Learned estimates of DFT results for real and hypothetical materials (not calculations)

* monoclinic Pt$_{2}$Bi (C2/m): ML-r2SCAN rms Fermi velocity ⟨v_F²⟩^(1/2) 5.8 ×10⁵ m/s
* orthorhombic MoCrIn (Amm2): ML-r2SCAN rms Fermi velocity ⟨v_F²⟩^(1/2) 2.3 ×10⁵ m/s
* orthorhombic Ca$_{3}$Ag$_{2}$Sn (Cmcm): ML-r2SCAN rms Fermi velocity ⟨v_F²⟩^(1/2) 4.6 ×10⁵ m/s
* rhombohedral Cu$_{2}$CoRhO$_{6}$ (R3): ML-r²SCAN+U rms Fermi velocity ⟨v_F²⟩^(1/2) 1.3 ×10⁵ m/s
* monoclinic ZrCo$_{2}$Se (Pm): ML-r²SCAN+rVV10 rms Fermi velocity ⟨v_F²⟩^(1/2) 1.6 ×10⁵ m/s
* tetragonal TiCu$_{6}$As$_{2}$ (P4/mmm): ML-r2SCAN rms Fermi velocity ⟨v_F²⟩^(1/2) 5.2 ×10⁵ m/s
* tetragonal Hf$_{2}$NiRhCu$_{2}$Al$_{2}$ (P$\bar{4}$m2): ML-r2SCAN rms Fermi velocity ⟨v_F²⟩^(1/2) 4.1 ×10⁵ m/s
* HfRhIr2 (I4/mmm): ML-r2SCAN rms Fermi velocity ⟨v_F²⟩^(1/2) 5.1 ×10⁵ m/s
* tetragonal Pd$_{6}$AlPt (P4/mmm): ML-r2SCAN rms Fermi velocity ⟨v_F²⟩^(1/2) 3.3 ×10⁵ m/s
* CrCoPd3Ru3 (P-3m1): ML-r2SCAN rms Fermi velocity ⟨v_F²⟩^(1/2) 3.8 ×10⁵ m/s
* orthorhombic Fe$_{2}$GeIn (Fddd): ML-r2SCAN rms Fermi velocity ⟨v_F²⟩^(1/2) 3.3 ×10⁵ m/s
* monoclinic TaSi$_{2}$Ni$_{5}$Pd$_{8}$Ru$_{6}$ (P2/m): ML-r2SCAN rms Fermi velocity ⟨v_F²⟩^(1/2) 2.8 ×10⁵ m/s
* orthorhombic ErTiGe$_{4}$ (Pbam): ML-r2SCAN rms Fermi velocity ⟨v_F²⟩^(1/2) 5.0 ×10⁵ m/s
* orthorhombic BaNi$_{6}$Sn$_{6}$ (Immm): ML-r2SCAN rms Fermi velocity ⟨v_F²⟩^(1/2) 3.7 ×10⁵ m/s
* hexagonal Nb$_{5}$Se$_{2}$S$_{2}$ (P6$_{3}$22): ML-r2SCAN rms Fermi velocity ⟨v_F²⟩^(1/2) 3.0 ×10⁵ m/s
* orthorhombic Ti$_{5}$NbGa$_{6}$ (Immm): ML-r2SCAN rms Fermi velocity ⟨v_F²⟩^(1/2) 4.3 ×10⁵ m/s